Within ML-r2SCAN+rVV10, a-B17.1Ta16.4O66.6 (remark: a learned potential made the glass) is found to have a modulus of elasticity of 67 GPa.

amorphous bismuth-tellurium (42 at.% Bi and 58 at.% Te) was studied in ML-r2SCAN+rVV10 (remark: a learned potential made the glass), where its modulus of elasticity equals 22.9 GPa.

Within ML-r2SCAN+rVV10, a-P20.7Ba8.6Zn5.2O65.5 (remark: a learned potential made the glass) is found to have a modulus of elasticity of 42.6 GPa.

Within ML-r2SCAN+rVV10, a-Si22.1P7.7Hf2.2O67.9 (remark: a learned potential made the glass) is found to have a modulus of elasticity of 63 GPa.

Within ML-r2SCAN+rVV10, amorphous Pd91Si9 oxide (remark: a learned potential made the glass) is found to have a modulus of elasticity of 74 GPa.

Within ML-DFT (r2SCAN), amorphous iron-tellurium (17 at.% Fe and 83 at.% Te) (remark: a learned potential made the glass; the modulus is about 15% above a fully relaxed glass's) is found to have a modulus of elasticity of 21.5 GPa.

Within ML-r2SCAN+rVV10, amorphous Ge17Sn27Te56 (remark: a learned potential made the glass) is found to have a modulus of elasticity of 25.1 GPa.

Within ML-r2SCAN+rVV10, a-Ge0.062C0.8N0.138:H (35 at.% H, mass density 2.161 g cm⁻³) (remark: a learned potential made the glass) is found to have a modulus of elasticity of 167 GPa.

Within ML-r2SCAN+rVV10, amorphous Al89Pd11 oxynitride with 27% N (remark: a learned potential made the glass) is found to have a modulus of elasticity of 171 GPa.

a-Sn15.1Ge12.7Al6.5O65.6 was studied in ML-r2SCAN+rVV10 (remark: a learned potential made the glass), where its modulus of elasticity equals 108 GPa.

amorphous Ni70Nb13Ti12Al5 oxide was studied in ML-r2SCAN+rVV10 (remark: a learned potential made the glass), where its modulus of elasticity equals 109 GPa.

amorphous Al58S20B13Zr9 oxynitride with 17% N was studied in ML-r2SCAN+rVV10 (remark: a learned potential made the glass), where its modulus of elasticity equals 122 GPa.